Estimates for ideal, clean interfaces

Within estimated r2SCAN+rVV10, tetragonal BiOF(001) with a rhombohedral Al$_{2}$O$_{3}$(11$\bar{2}$3) overlayer is found to have a work of separation of 1.14 J/m². Within estimated r2SCAN+rVV10, tetragonal CuGaS$_{2}$(110) with a monoclinic ZrSe$_{3}$(001) overlayer is found to have a work of separation of 0.39 J/m². Within estimated r2SCAN+rVV10, the interface between Pt(001) and TiAl-terminated Ti$_{3}$AlC(111) (remark: this method has passed no lab check, and failed one on pairs that react) is found to have a work of separation of 6.03 J/m². Within estimated r2SCAN+rVV10, tetragonal SrMoO$_{4}$(101) with a hexagonal ZnO(10$\bar{1}$0) overlayer is found to have a work of separation of 0.85 J/m². Within estimated r2SCAN+rVV10, hexagonal LiPd(10$\bar{1}$0) with a monoclinic CuAl(11$\bar{2}$) overlayer is found to have a work of separation of 3.22 J/m². cubic GaP(111)A with a hexagonal Be(0001) overlayer was studied in estimated r2SCAN+rVV10 (remark: this method failed a lab check: work of separation), where its work of separation equals 1.39 J/m². Within estimated r2SCAN+rVV10, fergusonite GdNbO$_{4}$(110) with a cubic Ar(100) overlayer is found to have a work of separation of 0.16 J/m². hexagonal LiO(10$\bar{1}$2) with a cubic CdTe(110) overlayer was studied in estimated r2SCAN+rVV10, where its work of separation equals 0.79 J/m². Within estimated r2SCAN+rVV10, Ir(111) on NbSi2(0001) (C40 structure) (remark: this method has passed no lab check, and failed one on pairs that react) is found to have a work of separation of 4.84 J/m². trirutile Bi$_{2}$MgO$_{6}$(100) with a tetragonal Nb$_{3}$Si$_{2}$(100) overlayer was studied in estimated r2SCAN+rVV10 (remark: this method failed a lab check: work of separation), where its work of separation equals 5.7 J/m². Pm-3m TbMg(110) on C2 Ni5Ge3(100) was studied in estimated r2SCAN+rVV10, where its work of separation equals 3.08 J/m². Within estimated r2SCAN+rVV10, the interface between Zn(0001) and Sb$_{2}$O$_{3}$(100) (remark: this method failed a lab check: a work of adhesion's change between two substrates) is found to have a work of separation of 0.19 J/m². tetragonal BaSrTi$_{2}$O$_{6}$(110) [perovskite (100)] with a tetragonal Zr$_{3}$Te(110) overlayer was studied in estimated r2SCAN+rVV10 (remark: this method failed a lab check: work of separation), where its work of separation equals 2.97 J/m². Within estimated r2SCAN+rVV10, Fd-3m LiZn(100) on R-3 Ba2BiSbO6(01-12) (remark: this method failed a lab check: work of separation) is found to have a work of separation of 0.82 J/m². I4/mcm KN3(112) on Fm-3m BaO(100) was studied in estimated r2SCAN+rVV10, where its work of separation equals 0.28 J/m². tetragonal Ta$_{4}$N$_{5}$(100) with a B2 VTc(100) overlayer was studied in estimated r2SCAN+rVV10, where its work of separation equals 4.07 J/m². the interface between Pb(111) and ReO$_{3}$(110) was studied in estimated r2SCAN+rVV10 (remark: this method has passed no lab check, and failed one on pairs that react), where its work of separation equals 0.52 J/m². W(110) on Mo2N(001) (anti-anatase structure) was studied in estimated r2SCAN+rVV10 (remark: this method has passed no lab check, and failed one on pairs that react), where its work of separation equals 4.49 J/m². Within estimated r2SCAN+rVV10, cubic ZrO$_{2}$(111) with a hexagonal Cd(0001) overlayer (remark: this method failed a lab check: work of separation) is found to have a work of separation of 0.52 J/m². Within estimated r2SCAN+rVV10, β-Ta$_{2}$N(10$\bar{1}$0) with a cubic Mo$_{3}$Ga(110) overlayer is found to have a work of separation of 5.06 J/m². Within estimated r2SCAN+rVV10, rhombohedral RbHoS$_{2}$(0001) with a B20 PdGa(111) overlayer (remark: this method failed a lab check: work of separation) is found to have a work of separation of 0.47 J/m². tetragonal Bi$_{2}$O$_{2}$Se(101) with an orthorhombic PtSi(101) overlayer was studied in estimated r2SCAN+rVV10 (remark: this method failed a lab check: work of separation), where its work of separation equals 0.93 J/m². Within estimated r2SCAN+rVV10, Mg(0001) on Bi2O3(010) (bismite structure) (remark: this method failed a lab check: a work of adhesion's change between two substrates) is found to have a work of separation of 0.68 J/m². Within estimated r2SCAN+rVV10, the interface between Cu$_{3}$Au(111) and TiAl-terminated Ti$_{3}$AlN(111) (remark: this method has passed no lab check, and failed one on pairs that react) is found to have a work of separation of 3.56 J/m².